| formula | space group | method | valence-band hole effective mass [mₑ] |
|---|---|---|---|
| C3H11N6O3AsS2 | P-1 | ML-r2SCAN+rVV10 | 8.1 |